Machine-learning estimates for possibly hypothetical materials (not calculations):

[ML-hybrid DFT (HSE06)] PtSbAs (space group P2_13): estimated energy gap = 0.4 eV
[ML-DFT (r2SCAN)] AgBiS2 (silver bismuth sulfide) (space group Fdd2): estimated energy gap = 0.7 eV
[ML-DFT (r2SCAN)] PtSi–Ga2AsSb(110) interface: interfacial energy = 0.5 J/m²
[ML-DFT (r2SCAN)] ZrOs–Cd2SeTe(001) interface: interfacial energy = 0.3 J/m²
[ML-RPBE] (0001) Ge3WN4 surface (space group P-3m1): HCOO adsorption energy (RPBE) = 0.3 eV
[ML-r2SCAN+rVV10] C24H16N2 (space group P-1): conduction-band effective mass = 4 m0
[ML-r2SCAN on a learned potential's paths] Y2BiO2 (yttrium bismuth oxide) (space group I4/mmm), migration of the oxygen vacancy, path: the easiest: activation energy for migration = 0.9 eV
[ML-r2SCAN+rVV10 with HSE06 band edges] R-3m Y2C(10-14) on Aem2 Bi2TeO5(100) (remark: this method failed a lab check): n-type Schottky barrier height = 0.7 eV
[ML-r2SCAN+rVV10] amorphous (Ta2O5)0.54(Y2O3)0.38(Bi2O3)0.08 (remark: a learned potential made the glass): modulus of elasticity = 99 GPa
[ML-DFT (r2SCAN)] Zr5Nb3C (space group P63/mcm), (0001) surface: E_vac − EF = 3.5 eV
[ML-r2SCAN with hybrid band edges] amorphous Ga2Si2O7 on monolayer WS2 (remark: a learned potential made the glass; this method failed a lab check): conduction band offset (insulator relative to the semiconductor) = 0.8 eV
[ML-hybrid DFT (HSE06)] CsHgBr3 (cesium mercury bromide) (space group Pnma), (001) surface plane, from the bulk band edges: ionization potential (IP) = 7.0 eV